Rough figures, taken from calculations and perturbed at random

Calculations on the Si_Hf substitutional defect and substitutional Ti on the Hf site on neighbouring sites in monoclinic HfO2 with approximate HSE06 yield an energy released by the reaction Si_Hf(-1) + Ti_Hf(-1) → Si_Hf–Ti_Hf(-2) of 0.09 eV.
Calculations on a lithium interstitial beside hafnium in place of one silicon atom in alpha-quartz SiO2 (P3221) with approximate HSE06 (remark: the host may rearrange around Hf_Si–Li_i(-1); the host may rearrange around Li_i(-1)) yield a binding energy for Hf_Si(0) + Li_i(-1) → Hf_Si–Li_i(-1) of 1.56 eV.
With approximate HSE06, we obtain for a H_i interstitial beside a magnesium atom occupying a silicon site in β-Si3N4 a binding energy of the 0 complex of 1.42 eV.
With approximate HSE06, we obtain for a nearest-neighbor pair of an oxygen vacancy and a vacancy on the oxygen site in anatase TiO2 a binding energy of the complex formed via v_O(+2) + v_O(+2) → v_O–v_O(+4) of 0.08 eV.
Calculations on a single Al atom replacing Si adjacent to a single H interstitial in zircon, ZrSiO4 with approximate HSE06 yield a binding energy at E_F = the valence band's top of 0.18 eV.
With approximate HSE06, we obtain for the La_Hf-Si_Hf complex in HfZrO4 (Pc) (an ordered alloy) (remark: the host may rearrange around La_Hf–Si_Hf(+2); the host may rearrange around La_Hf(+1)) a binding energy of the complex formed via La_Hf(+1) + Si_Hf(+1) → La_Hf–Si_Hf(+2) of 0.37 eV.
With approximate HSE06, we obtain for the Be_B-C_B pair in bulk hexagonal BN a neutral binding energy of 4.4 eV.
Calculations on an interstitial fluorine atom paired with substitutional vanadium on the silicon site in 4H-SiC with approximate hybrid DFT (HSE06) yield a binding energy (positive if they attract) (between neutral defects) of 2.13 eV.
Calculations on the nearest-neighbour pair of an interstitial H atom and a single Ta atom replacing Mo in 2H-MoS2 (P63/mmc) with approximate HSE06 yield a neutral binding energy of 1.16 eV.
With approximate HSE06, we obtain for the N_Te substitutional defect in the first coordination shell of the Cl-on-Te substitution in ZnTe (F-43m) a binding energy (positive if they attract) (Fermi level at mid-gap) of 0.7 eV.
With approximate HSE06, we obtain for a complex of S substituting for O and H at an interstitial site at nearest-neighbour separation in beta-Ga2O3 (C2/m) a charge-conserving binding energy for S_O(+2) + H_i(+1) → S_O–H_i(+3) of -0.51 eV.
Calculations on the nearest-neighbour pair of Na at a site normally held by Sr and a single La atom replacing Sr in antiferrodistortive SrTiO3 with approximate HSE06 (remark: sensitive to the host's soft mode; the perfect host can distort, which the reference lacks) yield a binding energy evaluated at the conduction band's bottom of 0.03 eV.